{"formula": "TlTiSe3", "sg": "P-1", "xc": "ML-r²SCAN+rVV10", "hole mass [m_e]": 0.62}
{"formula": "KRb2NaO2", "sg": "R-3m", "xc": "ML-DFT-r2SCAN", "hole mass [m_e]": 7.0}
{"formula": "InGeF5", "sg": "C2/m", "xc": "ML-r²SCAN+rVV10", "hole mass [m_e]": 2.32}
{"formula": "LiMnSnO4", "sg": "Imma", "xc": "ML-r²SCAN+U", "hole mass [m_e]": 2.88}
{"formula": "C9H12N4O", "sg": "P-1", "xc": "ML-r²SCAN+rVV10", "hole mass [m_e]": 7.6}
{"formula": "Co4F9", "sg": "Cmmm", "xc": "ML-r²SCAN+U", "hole mass [m_e]": 17.1}
{"formula": "K6ClBr5", "sg": "C2/m", "xc": "ML-r²SCAN+rVV10", "hole mass [m_e]": 3.9}
{"formula": "SiSeO", "sg": "Pmn21", "xc": "ML-r²SCAN+rVV10", "hole mass [m_e]": 0.96}
{"formula": "KRbVS3", "sg": "C2/m", "xc": "ML-r²SCAN+rVV10", "hole mass [m_e]": 6.2}
{"formula": "La3Y3Se6N2", "sg": "Pnma", "xc": "ML-r²SCAN+rVV10", "hole mass [m_e]": 1.01}
{"formula": "Ba2Sr4Hf3O10S2", "sg": "I4/mmm", "xc": "ML-DFT-r2SCAN", "hole mass [m_e]": 1.30}
{"formula": "Rb2Pr9TlGe12O39", "sg": "P21/c", "xc": "ML-DFT-r2SCAN", "hole mass [m_e]": 12.0}
{"formula": "CoS2O6F2", "sg": "P21/c", "xc": "ML-r²SCAN+rVV10", "hole mass [m_e]": 11.1}
{"formula": "PbPdNpS6", "sg": "P-31c", "xc": "ML-DFT-r2SCAN", "hole mass [m_e]": 1.16}
{"formula": "BaTm2NiO5", "sg": "Immm", "xc": "ML-r²SCAN+U", "hole mass [m_e]": 1.50}
{"formula": "Ag2MnCO2F6", "sg": "C2/m", "xc": "ML-DFT-r2SCAN", "hole mass [m_e]": 5.9}
{"formula": "LiSb3O8", "sg": "C2/c", "xc": "an ML model of a calculation of effective masses (r²SCAN on HSE06's structure, without spin-orbit coupling)", "mean hole mass [mₑ]": 3.4}
{"formula": "Ge2CdS3", "sg": "Pm-3", "xc": "ML-r²SCAN+rVV10", "hole mass [m_e]": 0.98}
{"formula": "SrCr(VO4)2", "sg": "C2/m", "xc": "ML-r²SCAN+U", "hole mass [m_e]": 4.5}
{"formula": "LiScZrS4", "sg": "Imma", "xc": "ML-DFT-r2SCAN", "hole mass [m_e]": 0.86}
{"formula": "Si7H4N3OTl", "sg": "P21/c", "xc": "ML-r²SCAN+rVV10", "hole mass [m_e]": 1.34}
{"formula": "K2TcBr4Cl2", "sg": "I4/mmm", "xc": "ML-r²SCAN+rVV10", "hole mass [m_e]": 1.86}
{"formula": "BaGe2O3", "sg": "R32", "xc": "ML-DFT-r2SCAN", "hole mass [m_e]": 0.65}
{"formula": "YCrV2O6", "sg": "P1", "xc": "ML-r²SCAN+U", "hole mass [m_e]": 8.3}